Surrogate-model predictions

crystal	space group	system	method	result
ZnSe	-	Hf in interstitial configuration with charge +3, zinc-blende	ML-predicted r2SCAN	hopping barrier for long-range diffusion 1.39 eV
SiC	-	Cu(i) carrying total charge 0, 3C	surrogate r2SCAN	migration barrier 1.49 eV
ZnO	-	B_Zn + V_Zn complex with charge -1, wurtzite	ML-r2SCAN	migration barrier 2 eV
zinc-blende GaSb	-	+1 state of Br(i)	ML-predicted r2SCAN	migration barrier 1.07 eV
bixbyite In2O3	-	Ni in interstitial configuration in charge state +1	estimated HSE06	energy barrier for diffusion (excluding formation) 0.63 eV
monoclinic ZrO2	-	+5 state of interstitially diffusing Bi	estimated r2SCAN	diffusion barrier 2.26 eV
SnO	P4/nmm	interstitial Mo diffusion, tetragonal, charge +4	ML-estimated r2SCAN	migration energy 1.2 eV
zinc-blende BAs	-	vacancy-assisted La on B sites (with V_B) in the -3 charge state	ML-predicted r2SCAN	kinetic barrier to long-range diffusion 3.91 eV